Surrogate-model predictions

compound, method, remark, result
Lu2Ti2O7 (110) (Fd-3m) covered by CoAl (110) (Pm-3m), surrogate r2SCAN+rVV10, this method failed a lab check: work of separation, work of interfacial separation 1.1 J/m^2
Ga2O3 (0001) (R-3c) covered by TiB2 (10-11) (P6/mmm), surrogate r2SCAN+rVV10, this method failed a lab check: work of separation, work of interfacial separation 1.8 J/m^2
Al3Sc (111) on top of La-terminated La2SiO5 (010), surrogate r2SCAN+rVV10, this method failed a lab check: a work of adhesion's change between two substrates, work of separation (WoS) 1.4 J/m^2
SrTiO3 (100) (Pm-3m) covered by Cu3VSe4 (100) (P-43m), surrogate r2SCAN+rVV10, -, work of interfacial separation 1 J/m^2
P4/mmm MnPd(110) on F-43m GaAs(111)A, surrogate r2SCAN+rVV10, this method failed a lab check: work of separation, work of interfacial separation 1.9 J/m^2
Cu2ZnSnSe4 (001) (I-4) covered by Sr2Ru3O10 (10-1) (C2/m), surrogate r2SCAN+rVV10, this method failed a lab check: work of separation, work of interfacial separation 1.1 J/m^2
MoO2 (10-1) (P21/c) covered by NbTe2 (10-1) (C2/m), surrogate r2SCAN+rVV10, -, work of interfacial separation 0.4 J/m^2
Ti3SiC2 (0001) (P63/mmc) covered by Ti6Ge5 (010) (Ibam), surrogate r2SCAN+rVV10, -, work of interfacial separation 4 J/m^2
V2MoO8 (010) (Cmm2) covered by Rb2HgO2 (101) (I4/mmm), surrogate r2SCAN+rVV10, -, work of interfacial separation 0.5 J/m^2
PdTe2 (0001) (P-3m1) covered by La2BiO2 (101) (I4/mmm), surrogate r2SCAN+rVV10, -, work of interfacial separation 0.9 J/m^2
P6/mmm CoSn(10-10) on P6/mmm NbB2(0001), surrogate r2SCAN+rVV10, -, work of interfacial separation 4.5 J/m^2
Y3TaO7 (010) (C2221) covered by Fe (100) (Im-3m), surrogate r2SCAN+rVV10, this method failed a lab check: work of separation, work of interfacial separation 0.7 J/m^2
LaYO3 (110) (Pnma) covered by Ti (0001) (P63/mmc), surrogate r2SCAN+rVV10, this method failed a lab check: work of separation, work of interfacial separation 2.2 J/m^2
InN (11-20) (P63mc) covered by HoTl (100) (Pm-3m), surrogate r2SCAN+rVV10, this method failed a lab check: work of separation, work of interfacial separation 3 J/m^2
Hf (0001) on top of BaF2 (110), surrogate r2SCAN+rVV10, this method failed a lab check: a work of adhesion's change between two substrates, work of separation (WoS) 0.8 J/m^2
Pm-3m HfIr3(111) on Im-3m Li(111), surrogate r2SCAN+rVV10, -, work of interfacial separation 2.8 J/m^2
Ir2Si (100) (Pnma) covered by TiRe (110) (Pm-3m), surrogate r2SCAN+rVV10, -, work of interfacial separation 5.4 J/m^2
V (110) on top of NiGe (011), surrogate r2SCAN+rVV10, "this method has passed no lab check, and failed one on pairs that react", work of separation (WoS) 3.8 J/m^2
Li2S (110) (Fm-3m) covered by PdSe2 (001) (Pbca), surrogate r2SCAN+rVV10, -, work of interfacial separation 0.3 J/m^2
SrAs (10-10) (P-62m) covered by PtCoO2 (01-12) (R-3m), surrogate r2SCAN+rVV10, this method failed a lab check: work of separation, work of interfacial separation 1.9 J/m^2
Ba5Ta4O15 (0001) (P-3m1) covered by YPO4 (110) (I41/amd), surrogate r2SCAN+rVV10, -, work of interfacial separation 0.8 J/m^2
Ca (111) on top of rutile-type GeO2 (101), surrogate r2SCAN+rVV10, this method failed a lab check: a work of adhesion's change between two substrates, work of separation (WoS) 3.8 J/m^2
RbCl (110) (Fm-3m) covered by Sb2S3 (100) (Pnma), surrogate r2SCAN+rVV10, -, work of interfacial separation 0.2 J/m^2
Pd2B (010) (Pnnm) covered by Mo2N (001) (I41/amd), surrogate r2SCAN+rVV10, -, work of interfacial separation 2.7 J/m^2